Cs2 F5 O8 Sr1 Ta1 Te2 (P-1) by ML-DFT (r2SCAN) -> gap slope with pressure 32 meV/GPa
Ca1 F12 Sc2 (C2) by ML-r2SCAN+rVV10 -> gap slope with pressure -32 meV/GPa
Sr2SbO4 (P4122) by ML-DFT (r2SCAN) -> gap slope with pressure -4 meV/GPa
Ca2 Cu2 O7 Sc1 Y1 (Ima2) by ML-DFT (r2SCAN) -> gap slope with pressure -2 meV/GPa
Ca2PrRuO6 (Fm-3m) by ML-DFT (r2SCAN) (remark: 4f levels left out) -> gap slope with pressure -10 meV/GPa
In2S2 (Immm) by ML-r2SCAN+rVV10 -> gap slope with pressure 9 meV/GPa
Ag2 As6 Cs2 O18 Sr1 (P-1) by ML-DFT (r2SCAN) -> gap slope with pressure -24 meV/GPa
S2 Tl2 (P-62m) by ML-r2SCAN+rVV10 -> gap slope with pressure -122 meV/GPa
H8 Hf1 N2 O13 V4 (P-1) by ML-r2SCAN+rVV10 -> gap slope with pressure -9 meV/GPa
Al4 La2 O10 Sr1 (Cmcm) by ML-DFT (r2SCAN) -> gap slope with pressure 17 meV/GPa
Ca1 La2 Mn1 O6 (R-3) by ML-r2SCAN+U -> gap slope with pressure 35 meV/GPa
(C6H4O2)(C6Br2Ge4) (P-1) by ML-r2SCAN+rVV10 -> gap slope with pressure -114 meV/GPa